formula, functional, remark, barrier height ΦBn [eV]
Fm-3m Pt(110) on C2/c ZrMo2O8(20-1), ML-r2SCAN+rVV10 with HSE06 band edges, this method failed a lab check, 0.78
Fd-3m LaNi2(110) on Pna21 BiInO3(010), ML-r2SCAN+rVV10 with HSE06 band edges, this method failed a lab check, 1.31
P6/mmm HfB2(0001) on F-43m BP(110), ML-r2SCAN+rVV10 with HSE06 band edges, this method failed a lab check, 1.17
"tetragonal TaO₂(100)/cubic Li₂S(110) interface, coincidence cell 2", ML-r2SCAN+rVV10 with HSE06 band edges, this method failed a lab check, 1.51
"L12 Ni₃Si(110)/hexagonal CaIn₂P₂(0001) interface, coincidence cell 2", ML-r2SCAN+rVV10 with HSE06 band edges, this method failed a lab check, 1.12
C15 PrPt₂(110)/cubic Cu₃TaS₄(100) interface, ML-r2SCAN+rVV10 with HSE06 band edges, this method failed a lab check; 4f levels left out, 0.92
hexagonal Ti₂GaC(101̄0)/InSe(0001) (P6₃/mmc) interface, ML-r2SCAN+rVV10 with HSE06 band edges, this method failed a lab check, 0.10
orthorhombic CaTi₂O₄(001)/orthorhombic CuSbS₂(001) interface, ML-r2SCAN+rVV10 with HSE06 band edges, this method failed a lab check, 0.53
Pbcn W2C(010) on R-3m RbSmSe2(0001), ML-r2SCAN+rVV10 with HSE06 band edges, this method failed a lab check; 4f levels left out, 2.47
cubic HfRu(100)/cubic GeTe(100) interface, ML-r2SCAN+rVV10 with HSE06 band edges, this method failed a lab check, 0.37
Fm-3m TiN(100) on Amm2 KNbO3(010), ML-r2SCAN+rVV10 with HSE06 band edges, this method failed a lab check, -0.17
hexagonal Ho(101̄0)/tetragonal InGaAs₂(100) [zincblende (110)] interface, ML-r2SCAN+rVV10 with HSE06 band edges, this method failed a lab check; 4f levels left out, -0.03
cubic NiAl(110)/orthorhombic SrV₂O₆(001) interface, ML-r2SCAN+rVV10 with HSE06 band edges, this method failed a lab check, 0.53
B2 PrCd(100)/rhombohedral B(112̄0) interface, ML-r2SCAN+rVV10 with HSE06 band edges, this method failed a lab check; 4f levels left out, 1.57
monoclinic NbTe₂(201̄)/cubic LaAlO₃(110) interface, ML-r2SCAN+rVV10 with HSE06 band edges, this method failed a lab check, 2.38
Fm-3m TiN(100) on Pnma GdScO3(001), ML-r2SCAN+rVV10 with HSE06 band edges, this method failed a lab check; 4f levels left out, 2.32
fcc Cu(100)/orthorhombic InGaN₂(010) [wurtzite (10-10)] interface, ML-r2SCAN+rVV10 with HSE06 band edges, this method failed a lab check, 0.25
hexagonal Mg(0001)/tetragonal RuIn₃(001) interface, ML-r2SCAN+rVV10 with HSE06 band edges, this method failed a lab check, 0.29
"CsCl-type YAg(110)/t-ZrO₂(100) interface, coincidence cell 2", ML-r2SCAN+rVV10 with HSE06 band edges, this method failed a lab check, 0.92
P63/mmc Sr(0001) on P63/mmc WS2(0001), ML-r2SCAN+rVV10 with HSE06 band edges, this method failed a lab check, 0.48
face-centered cubic Pd(100)/orthorhombic Au₂O₃(010) interface, ML-r2SCAN+rVV10 with HSE06 band edges, this method failed a lab check, 1.32
I4/mmm MoSi2(001) on P63mc InN(10-10), ML-r2SCAN+rVV10 with HSE06 band edges, this method failed a lab check, -0.80
Pm-3m YZn(100) on Pbca ZnSb(100), ML-r2SCAN+rVV10 with HSE06 band edges, this method failed a lab check, 0.40
body-centered cubic W(110)/emplectite BiCuS₂(001) interface, ML-r2SCAN+rVV10 with HSE06 band edges, this method failed a lab check, 0.16